Machine-learning estimates, not calculations

[ML-estimated r2SCAN] HfO2, vacancy-assisted Cd on Hf sites (with V_Hf), q = -6, polar orthorhombic: kinetic barrier to long-range diffusion = 2.34 eV